Estimated by a model fitted to DFT

According to ML-predicted r2SCAN+rVV10, the hexagonal BeO(10-10)/rhombohedral TlBiS2(10-14) interface has a W_sep of 0.81 J m⁻². At the ML-predicted r2SCAN+rVV10 level, the orthorhombic HfSi(210)/cubic LaZn(100) interface shows a W_sep of 2.45 J m⁻². According to ML-predicted r2SCAN+rVV10, the cubic ScSe(100)/trigonal Ti6O(10-10) interface has a W_sep of 1.84 J m⁻². At the ML-predicted r2SCAN+rVV10 level, the cubic K2PdCl6(111)/trigonal SrZn2P2(0001) interface shows a W_sep of 0.71 J m⁻². According to ML-predicted r2SCAN+rVV10, the hexagonal Ti2GaC(0001)/tetragonal TaAs(101) interface has a W_sep of 3.98 J m⁻². At the ML-predicted r2SCAN+rVV10 level, the bcc Ta(100)/tetragonal Dy2O2Te(103) interface (remark: this method failed a lab check: work of separation) shows a W_sep of 2.12 J m⁻². According to ML-predicted r2SCAN+rVV10, the tetragonal CuAu(001)/NaCl-type ThGe(100) interface has a W_sep of 2.66 J m⁻². At the ML-predicted r2SCAN+rVV10 level, the cubic ScPd3(111)/hexagonal WSe2(0001) interface (remark: this method failed a lab check: work of separation) shows a W_sep of 1.17 J m⁻². At the ML-predicted r2SCAN+rVV10 level, the hexagonal Ti(10-10)/trigonal Ta2C(01-11) interface shows a W_sep of 4.48 J m⁻². According to ML-predicted r2SCAN+rVV10, Cmcm YGe3(010) on Pm-3m ScPt3(100) has a W_sep of 4.03 J m⁻². At the ML-predicted r2SCAN+rVV10 level, the orthorhombic CaCl2(110)/hexagonal LaBr3(10-10) interface shows a W_sep of 0.32 J m⁻². According to ML-predicted r2SCAN+rVV10, the tetragonal HgCdTe2(112) [zincblende (110)]/tetragonal CuAlS2(110) interface has a W_sep of 0.31 J m⁻². According to ML-predicted r2SCAN+rVV10, the cubic CdS(110)/double perovskite Ca3WO6(10-1) interface has a W_sep of 1.04 J m⁻². According to ML-predicted r2SCAN+rVV10, the fcc Cu(100)/β-FeSi2(010) interface (remark: this method failed a lab check: work of separation) has a W_sep of 2.45 J m⁻². According to ML-predicted r2SCAN+rVV10, the TaN(11-20) [P-6m2]/trigonal Mg3Nb6O11(0001) interface (remark: this method failed a lab check: work of separation) has a W_sep of 2.34 J m⁻². At the ML-predicted r2SCAN+rVV10 level, the tetragonal TeO2(101)/monoclinic MgWO4(010) interface shows a W_sep of 0.6 J m⁻². According to ML-predicted r2SCAN+rVV10, I-42d CuInTe2(110) on I-42d AgGaTe2(110) has a W_sep of 0.88 J m⁻². At the ML-predicted r2SCAN+rVV10 level, the hexagonal ZrB2(0001)/hexagonal La(0001) interface shows a W_sep of 4.09 J m⁻². According to ML-predicted r2SCAN+rVV10, the C15 YNi2(111)/monoclinic In2Ge2O7(010) interface (remark: this method failed a lab check: work of separation) has a W_sep of 3.23 J m⁻². At the ML-predicted r2SCAN+rVV10 level, the tetragonal SrS2(001)/tetragonal CaO2(001) interface shows a W_sep of 0.32 J m⁻². At the ML-predicted r2SCAN+rVV10 level, the L12 ThRh3(100)/monoclinic ZrTe3(001) interface shows a W_sep of 2.47 J m⁻². According to ML-predicted r2SCAN+rVV10, the cubic Fe(111)/tetragonal TaAs(001) interface has a W_sep of 4.85 J m⁻². At the ML-predicted r2SCAN+rVV10 level, the cubic PtAl(100)/rhombohedral La4Ti3O12(10-14) interface (remark: this method failed a lab check: work of separation) shows a W_sep of 1.23 J m⁻². At the ML-predicted r2SCAN+rVV10 level, the 1:2 ordered perovskite Ba3MgNb2O9(10-12)/tetragonal GeO2(110) interface shows a W_sep of 1.78 J m⁻².